monoclinic Ca<sub>2</sub>LaPt<sub>4</sub>Al<sub>2</sub> [C2/m]
functional: ML-r²SCAN
permittivity at 633 nm (ε1): -5

orthorhombic Sc<sub>2</sub>RhC [Cmcm]
functional: ML-r²SCAN
resistivity times mean free path along worst axis: 94 ×10⁻¹⁶ Ω m²

PbF<sub>2</sub>(111)/Mg(0001) interface
functional: ML-r2SCAN+rVV10
remark: this method failed a lab check
contact angle: 91 degrees

monoclinic Ba<sub>2</sub>CuGe [P2<sub>1</sub>/m]
functional: ML-r²SCAN
wavelength (dip in reflectance): 468 nm

monoclinic InO<sub>2</sub> [P2/c]
functional: ML-r²SCAN
elastic constant (C33): 227 GPa

rhombohedral Dy<sub>2</sub>Te<sub>4</sub>O<sub>11</sub> [R-3m]
functional: ML-r²SCAN
elastic constant (C44): 39 GPa

Cs2Ag2H14C12S3O2 [P3m1], (10-12) surface, from the bulk band edges
functional: ML-HSE06
electron affinity: 1.4 eV

rhombohedral Li<sub>3</sub>Rh<sub>2</sub>Sn<sub>3</sub> [R3m]
functional: ML-r²SCAN
elastic constant (C13): 54 GPa

rhombohedral MgSeSO<sub>4</sub> [R3]
functional: ML-r2SCAN+rVV10
predicted least direct gap with spin-orbit coupling: 4.2 eV

rhombohedral Nb<sub>5</sub>C<sub>4</sub> [R-3m], neutral missing Nb atom, Nb-rich
functional: ML-r²SCAN
change of net moment: 0.0 μB

triclinic C<sub>12</sub>H<sub>14</sub>CuBr<sub>3</sub>O<sub>2</sub> [P-1]
functional: ML-r2SCAN+rVV10 shifted to the HSE06 gap
birefringence at long wavelengths: 0.26

orthorhombic Sr<sub>3</sub>MnO<sub>4</sub> [Pmn2<sub>1</sub>]
functional: ML-HSE06
predicted least direct gap with spin-orbit coupling: 2.8 eV